Surrogate-model predictions

P-6m2 NbN(10-10) on P-4m2 AlGaAs2(100) [zincblende (110)] | estimated r2SCAN+rVV10 (remark: this method failed a lab check: work of separation) | W_sep: 1.05 J m⁻²
HfTe5(010) (Cmcm) on PrNbO4(22-1) (C2/c) | estimated r2SCAN+rVV10 (remark: this method failed a lab check: work of separation) | W_sep: 0.37 J m⁻²
Ti2O3(11-20) (R-3c) on PbTe(100) (Fm-3m) | estimated r2SCAN+rVV10 (remark: this method failed a lab check: work of separation) | W_sep: 0.71 J m⁻²
TaSi2(0001) (P6422) on AuSn(0001) (P63/mmc) | estimated r2SCAN+rVV10 | W_sep: 2.82 J m⁻²
Co2Si(001) (Pnma) on Ca2Si(100) (Pnma) | estimated r2SCAN+rVV10 (remark: this method failed a lab check: work of separation) | W_sep: 1.63 J m⁻²
HfN(100) (Fm-3m) on ScAl3(100) (Pm-3m) | estimated r2SCAN+rVV10 | W_sep: 1.95 J m⁻²
PdCu3(111) (Pm-3m) on MoSe2(0001) (P63/mmc) | estimated r2SCAN+rVV10 (remark: this method failed a lab check: work of separation) | W_sep: 1.01 J m⁻²
W(100) (Im-3m) on TiSi(001) (Pnma) | estimated r2SCAN+rVV10 | W_sep: 4.92 J m⁻²
CuGaTe2(110) (I-42d) on CdSe(110) (F-43m) | estimated r2SCAN+rVV10 | W_sep: 0.93 J m⁻²
Li2S(111) (Fm-3m) on Ag2SeO4(001) (Fddd) | estimated r2SCAN+rVV10 | W_sep: 0.68 J m⁻²
ZnGa2S4(100) (I-4) on B6O(01-12) (R-3m) | estimated r2SCAN+rVV10 | W_sep: 1.74 J m⁻²
I4/m Ti5Se4(100) on F-43m LiZnN(110) | estimated r2SCAN+rVV10 (remark: this method failed a lab check: work of separation) | W_sep: 1.2 J m⁻²
Hf5Te4(110) (I4/m) on LaPt2(110) (Fd-3m) | estimated r2SCAN+rVV10 | W_sep: 1.79 J m⁻²
NbP(001) (I41md) on W(100) (Im-3m) | estimated r2SCAN+rVV10 | W_sep: 4.62 J m⁻²
HfIr3(110) (Pm-3m) on Rh(100) (Fm-3m) | estimated r2SCAN+rVV10 | W_sep: 5.68 J m⁻²
R-3m B13C2(0001) on P-3m1 HfSe2(0001) | estimated r2SCAN+rVV10 (remark: this method failed a lab check: work of separation) | W_sep: 0.74 J m⁻²
SiO2(10-10) (P3221) on FeP2(010) (Pnnm) | estimated r2SCAN+rVV10 | W_sep: 2.28 J m⁻²
Pd(001) bonded to zinc blende-type BN(110) | estimated r2SCAN+rVV10 (remark: this method failed its lab check) | W_sep: 1.85 J m⁻²
BaTiO3(100) (P4mm) on CoAsS(010) (Pca21) | estimated r2SCAN+rVV10 | W_sep: 0.75 J m⁻²
In(110) (I4/mmm) on BiVO4(010) (C2/c) | estimated r2SCAN+rVV10 (remark: this method failed a lab check: work of separation) | W_sep: 0.62 J m⁻²
YGe(010) (Cmcm) on AgCuS(001) (Cmcm) | estimated r2SCAN+rVV10 (remark: this method failed a lab check: work of separation) | W_sep: 2.1 J m⁻²
Pm-3m RuAl(110) on Cmcm CaTi2O4(021) | estimated r2SCAN+rVV10 | W_sep: 3.4 J m⁻²
Ti(0001) on Ca-ended CaZrO3(010) (orthorhombic perovskite structure) | estimated r2SCAN+rVV10 (remark: this method failed a lab check: a work of adhesion's change between two substrates) | W_sep: 1.81 J m⁻²
Pnma TiB(001) on Pm-3m NbO(100) | estimated r2SCAN+rVV10 | W_sep: 5.89 J m⁻²